| crystal | space group | system | theory | defect formation energy [eV] |
|---|---|---|---|---|
| K10AgCu4Nb4SbTe20 | C2 | neutral Cu-site vacancy, copper-rich environment | ML-DFT (r2SCAN) | 1.15 |
| Sr2GaSi | P2_1/m | neutral Sr-site vacancy, strontium-rich environment | ML-DFT (r2SCAN) | 2.37 |
| In2Ta2NbS6 | P-62m | neutral S-site vacancy, sulfur-rich environment | ML-r2SCAN+rVV10 | 3.49 |
| ZnTeAs2 | I-42d | neutral As-site vacancy, arsenic-rich environment | ML-r2SCAN+rVV10 | 1.58 |
| inverse perovskite Ba3SiO | - | neutral Si-site vacancy, silicon-rich environment | ML-DFT (r2SCAN) | 2.21 |
| Sn2P2O7 | P2_1/c | neutral Sn-site vacancy, tin-rich environment | ML-DFT (r2SCAN) | 3.66 |
| YFe4Ge2 | P4_2/mnm | neutral Fe-site vacancy, iron-rich environment | ML-DFT (r2SCAN) | 1.08 |
| LiSr3Rh | P-1 | neutral Sr-site vacancy, strontium-rich environment | ML-DFT (r2SCAN) | 1.44 |
| NaBiO3 | Imm2 | neutral O-site vacancy, oxygen-rich environment | ML-DFT (r2SCAN) | 0.87 |
| LaPdSbO6 | P312 | neutral La vacancy, La-rich | ML-DFT (r2SCAN) | 14.31 |
| SrCa2Al6Cu3Au6 | C2/m | neutral Au-site vacancy, gold-rich environment | ML-DFT (r2SCAN) | 1.73 |
| Ba2BeAs2 | Ibam | neutral Ba-site vacancy, barium-rich environment | ML-r2SCAN+rVV10 | 3.68 |